Surrogate-model predictions

formula  theory  remark  work of separation [J m-2]
film of hexagonal ZrTe (10$\bar{1}$0) on tetragonal PbTiO$_{3}$ (100)  estimated r2SCAN+rVV10  this method failed a lab check: work of separation  0.38
film of trigonal IrGe$_{4}$ (10$\bar{1}$0) on rhombohedral Sb$_{2}$Te$_{3}$ (0001)  estimated r2SCAN+rVV10  this method failed a lab check: work of separation  0.73
Pm-3m HoMg(100) on Fm-3m LaTe(100)  estimated r2SCAN+rVV10  -  1.3
Fm-3m Cu(100) on Pm-3m FeNi3(110)  estimated r2SCAN+rVV10  -  4.04
film of tetragonal AgInSe$_{2}$ (101) on cubic NaI (110)  estimated r2SCAN+rVV10  -  0.29
CuZn (110)–LaPO$_{4}$ (001) (monazite structure) interface  estimated r2SCAN+rVV10  this method failed a lab check: a work of adhesion's change between two substrates  0.63
Zr (0001)–CeO$_{2}$ (110) (fluorite structure) interface  estimated r2SCAN+rVV10  this method failed a lab check: a work of adhesion's change between two substrates  3.64
film of orthorhombic LaOS (110) on trigonal Pr$_{2}$O$_{2}$Se (0001)  estimated r2SCAN+rVV10  -  0.86
Pmmm KAuO2(001) on F-43m ScPtSb(110)  estimated r2SCAN+rVV10  -  0.29
film of hexagonal MoTe$_{2}$ (0001) on tetragonal InGaSb$_{2}$ (001) [zincblende (100)]  estimated r2SCAN+rVV10  -  0.32
film of orthorhombic Pd$_{2}$B (110) on rhombohedral Tl$_{2}$O (0001)  estimated r2SCAN+rVV10  this method failed a lab check: work of separation  1.21
F-43m BeTe(100) on I-42d ZnSnP2(100)  estimated r2SCAN+rVV10  -  1.28
P63/mmc V2AlC(10-10) on Pm-3m SrMg(110)  estimated r2SCAN+rVV10  -  1.48
film of tetragonal Ta$_{2}$B (001) on cubic PtP$_{2}$ (100)  estimated r2SCAN+rVV10  this method failed a lab check: work of separation  4.25
film of orthorhombic PrScO$_{3}$ (100) on tetragonal CuInSe$_{2}$ (110)  estimated r2SCAN+rVV10  -  1.12
film of cubic CsPbBr$_{3}$ (110) on cubic InP (110)  estimated r2SCAN+rVV10  -  0.46
film of cubic TbZn (110) on cubic SrHg (110)  estimated r2SCAN+rVV10  -  1.59
film of orthorhombic Ag$_{3}$Sn (001) on rhombohedral Sb (0001)  estimated r2SCAN+rVV10  -  0.65
film of hexagonal SrP (10$\bar{1}$0) on orthorhombic AlInN$_{2}$ (100) [wurtzite (11-20)]  estimated r2SCAN+rVV10  -  1.5
film of orthorhombic CrB$_{4}$ (100) on orthorhombic BaCO$_{3}$ (101)  estimated r2SCAN+rVV10  this method failed a lab check: work of separation  1.46
cubic Mo3Ge (110) on orthorhombic Ag2BaSnSe4 (001)  estimated r2SCAN+rVV10  this method failed a lab check: work of separation  2.63
film of hexagonal Pd$_{2}$Si (10$\bar{1}$0) on hexagonal CdS (11$\bar{2}$0)  estimated r2SCAN+rVV10  this method failed a lab check: work of separation  1.25
R-3m MgCN2(01-12) on Pa-3 MgTe2(100)  estimated r2SCAN+rVV10  -  0.39
film of hexagonal YGa$_{2}$ (11$\bar{2}$0) on InSe (0001) (P6$_{3}$/mmc)  estimated r2SCAN+rVV10  this method failed a lab check: work of separation  0.48